A machine-learned model estimated all of the following values to approximate the stated functional; they are not calculations or measurements. Some random noise has been added.

At the estimated HSE06 level, the binding energy (positive if they attract) (between neutral defects) for a pair made of a W-on-La substitution and vanadium at an interstitial site in rhombohedral lanthanum aluminate (No. 167) is 4.94 eV.
For reference, the estimated HSE06 interstitial trapping energy for Mo at an interstitial site held at the vacancy-dopant cluster Sb4V in diamond cubic Si (Fd-3m) (remark: all defects neutral) is about 1.2 eV.
As for a vacancy of O next to Co on Ge's site in alpha-quartz GeO2 (P3121), the binding energy of the complex for neutral defects (energy cost of separating the pair) with estimated HSE06 comes out at about 2.90 eV.
In this work, the relaxed work of separation (cost per unit area of detaching the film, with the impurity on the more favourable face) for a film of Os(0001) on MoN(0001) with 7.0 atoms of H per square nanometre at the interface (remark: this method has passed no lab check, and failed one on pairs that react) at the estimated r2SCAN+rVV10 level is about 2.43 J/m^2.
In estimated HSE06, the capture energy (drop in energy on adding one neutral interstitial to the neutral cluster) associated with the complex formed when Cu at an interstitial site joins a vacancy decorated with four Bi on adjacent substitutional sites in diamond cubic Si (Fd-3m) is 0.74 eV.
With estimated r2SCAN+rVV10, the interfacial work of separation for an overlayer of NiAl(110) on Ti₂N(110) with Cl at 0.25 monolayer coverage at the buried interface (remark: this method has passed no lab check, and failed one on pairs that react) is 0.2 J/m^2.
We consider a vacant site bordered by two In and one N in substitutional positions in Si, for which the estimated HSE06 total neutral-cluster binding energy is 5.8 eV.
The binding energy of the complex (neutral pair from neutral constituents, positive = bound) obtained with estimated HSE06 for a pair made of substitutional Zn on the Si site and substitutional Sr on the Si site (Zn_{Si}–Sr_{Si}) in zinc blende Si₀.₅Ge₀.₅ (ordered alloy) is about 0.6 eV.
